Properties predicted by machine learning for possibly hypothetical materials.

[ML-r2SCAN meta-GGA] ReCoCuGe2 in P3m1: compression modulus = 172 GPa
[ML-r2SCAN meta-GGA] BaScSb (barium scandium antimonide) in I4/mmm: compression modulus = 38.0 GPa